Rough figures, taken from calculations and perturbed at random.

The approximate r²SCAN association energy for F(O)^{•} + V(Hf)′′′′ → (F(O)-V(Hf))′′′ (positive means attraction) for the (F(O) + V(Hf)) complex in o-hafnia (Pca2_1, #29) (remark: F_O–v_Hf can rearrange into a lower defect; v_Hf(-4) may not be converged; v_Hf can rearrange into a lower defect) is 1.90 eV.
With approximate HSE06, the association energy for Y(Hf)′ + H(i)′ → (Y(Hf)-H(i))′′ (positive means attraction) for Y on Hf's site next to interstitial H in HfSiO4 (I41/amd) is -0.53 eV.
Evaluating the relative energy E_rel on an interior Si lattice site (main interface site taken as zero) for a substitutional Se impurity (Ge or Si site) at the Si0.5Ge0.5-on-Si(110) interface (1.19·10¹⁴ at./cm²) (remark: the alloy is an ordered stand-in) with approximate HSE06 gives about 0.03 eV.
Approximate r2SCAN+rVV10 with HSE06 band edges predicts the CBM of SnSe2 relative to MoSi2N4 for the 2D heterostructure SnSe2/MoSi2N4 to be -1.21 eV.
Modelling interfacial Cu_i in GaP/Si(001) (1.69·10¹⁴ at./cm²) with approximate r²SCAN, one finds that the impurity segregation energy (interface minus bulk GaP) is -0.8 eV.
In approximate r2SCAN+rVV10, the work of separation (WoS) associated with a film of trigonal SnS2(0001) on hexagonal GaN(0001)A is about 1.45 J/m^2.
Estimated association energy for neutral pair from neutral constituents (positive means attraction) for the (C(N) + Li(i)) complex in hexagonal gallium(III) nitride (approximate HSE06): 3.1 eV.
For N in Ti at 800 K, the Gibbs energy of GB segregation at the approximate r²SCAN level of theory is -0.01 eV.
Going by approximate HSE06, the association energy for neutral pair from neutral constituents (positive means attraction) for the (V(O) + V(O)) complex in monoclinic zirconium dioxide (P2_1/c, #14) should be 0.0 eV.
